Values estimated by a neural network for possibly hypothetical materials (not first-principles results):

| crystal | functional | remark | n-type SBH [eV] |
|---|---|---|---|
| Pd2Ga on GaAs(110) | ML-r2SCAN with HSE06 band edges | this method failed a lab check | 0.7 |